Machine-learning estimates, not calculations

When Ni(001) on NaCl(001) (rock salt structure) is calculated with ML-predicted r2SCAN+rVV10 (remark: this method failed a lab check: a work of adhesion's change between two substrates), the ideal work of separation (W_sep) is 0.6 J/m². We ran ML-predicted r2SCAN+rVV10 on hexagonal YCu₅(10-10) grown on cubic lead(100) and found that its separation work is 1.7 J/m². When cubic TmMg(110) grown on orthorhombic gallium(111) is calculated with ML-predicted r2SCAN+rVV10, the separation work is 2.5 J/m². We ran ML-predicted r2SCAN+rVV10 on Pm-3m TiRe(111) on Pnma Ni2Si(101) and found that its separation work is 5.2 J/m². When Fm-3m Pt(110) on I-42d CdGeAs2(100) is calculated with ML-predicted r2SCAN+rVV10 (remark: this method failed a lab check: work of separation), the separation work is 2.9 J/m². We ran ML-predicted r2SCAN+rVV10 on orthorhombic antimony trisulfide (101) grown on rhombohedral NaInS₂(10-14) and found that its separation work is 0.3 J/m². When rhombohedral Ca₂Pt₃O₈(0001) grown on rhombohedral RbLaO₂(0001) is calculated with ML-predicted r2SCAN+rVV10, the separation work is 1 J/m². We ran ML-predicted r2SCAN+rVV10 on Tl(0001) on LaInO3(001) (orthorhombic perovskite structure) (remark: this method failed a lab check: a work of adhesion's change between two substrates) and found that its ideal work of separation (W_sep) is 0.7 J/m². When cubic SrTl(110) grown on rhombohedral sodium bifluoride (01-12) is calculated with ML-predicted r2SCAN+rVV10 (remark: this method failed a lab check: work of separation), the separation work is 0.5 J/m². We ran ML-predicted r2SCAN+rVV10 on trigonal magnesium iodide (01-11) grown on monoclinic strontium dialuminate (110) and found that its separation work is 0.9 J/m². We ran ML-predicted r2SCAN+rVV10 on hafnium(0001) on a tantalum disilicide (11−21) substrate (remark: this method has passed no lab check, and failed one on pairs that react) and found that its ideal work of separation (W_sep) is 4.5 J/m². We ran ML-predicted r2SCAN+rVV10 on cubic V₃Ge(100) grown on cubic silver oxide (100) (remark: this method failed a lab check: work of separation) and found that its separation work is 4.3 J/m². We ran ML-predicted r2SCAN+rVV10 on platinum(111) on a lanthanum indate (100) substrate (remark: this method failed a lab check: a work of adhesion's change between two substrates) and found that its ideal work of separation (W_sep) is 1.8 J/m². We ran ML-predicted r2SCAN+rVV10 on P-3m1 Ti2O(0001) on P6/mmm HfB2(10-11) and found that its separation work is 4.6 J/m². When cubic zinc telluride (110) grown on monoclinic indium tantalate (110) is calculated with ML-predicted r2SCAN+rVV10, the separation work is 0.5 J/m². When tungsten(110) [Pm-3n] grown on tetragonal strontium tungstate (101) is calculated with ML-predicted r2SCAN+rVV10 (remark: this method failed a lab check: work of separation), the separation work is 1.3 J/m².